## RhGaGe (rhodium gallium germanide) [P21/m, #11]
ML-DFT-r2SCAN results
bare plasma frequency ωpl: 4.93 eV